Estimates from a network trained on simulations for possibly hypothetical materials

a-(Ga₂O₃)₀.₅₇(Ta₂O₅)₀.₄₃ / ML-r2SCAN with HSE06's shift (remark: a learned potential made the glass; this method failed a lab check) / n at 633 nm 1.952
a-(Ta₂O₅)₀.₄₀₇(Bi₂O₃)₀.₂₈₃(TiO₂)₀.₂₃(La₂O₃)₀.₀₈ / ML-r2SCAN with HSE06's shift (remark: a learned potential made the glass; this method failed a lab check) / n at 633 nm 2.238
amorphous In44Zn30Ni26 oxide / ML-r2SCAN with HSE06's shift (remark: a learned potential made the glass; this method failed a lab check) / n at 633 nm 2.138
amorphous Hf75Zr19Al6 oxynitride with 10% N / ML-r2SCAN with HSE06's shift (remark: a learned potential made the glass; this method failed a lab check) / n at 633 nm 2.178
amorphous Al69Cu22Bi9 oxide / ML-r2SCAN with HSE06's shift (remark: a learned potential made the glass; this method failed a lab check) / n at 633 nm 1.840
a-(ZrO₂)₀.₈₂₄(Nb₂O₅)₀.₁₇₆ / ML-r2SCAN with HSE06's shift (remark: a learned potential made the glass; this method failed a lab check) / n at 633 nm 2.222
a-(SiO₂)₀.₇₉₅(P₂O₅)₀.₂₀₅ / ML-r2SCAN with HSE06's shift (remark: a learned potential made the glass; this method failed a lab check) / n at 633 nm 1.491
a-W₀.₈₂La₀.₁₈O₁.₃₀₉N₀.₉₄₈ / ML-r2SCAN with HSE06's shift (remark: a learned potential made the glass; this method failed a lab check) / n at 633 nm 2.371
a-(La₂O₃)₀.₃₁₆(ZrO₂)₀.₅₁₃(TiO₂)₀.₁₇₁ / ML-r2SCAN with HSE06's shift (remark: a learned potential made the glass; this method failed a lab check) / n at 633 nm 2.124
amorphous Zn77Al14Ga9 oxide / ML-r2SCAN with HSE06's shift (remark: a learned potential made the glass; this method failed a lab check) / n at 633 nm 1.945
amorphous In47As37Mg16 oxide / ML-r2SCAN with HSE06's shift (remark: a learned potential made the glass; this method failed a lab check) / n at 633 nm 1.927
amorphous Zr60Hf24Pb16 oxide / ML-r2SCAN with HSE06's shift (remark: a learned potential made the glass; this method failed a lab check) / n at 633 nm 2.199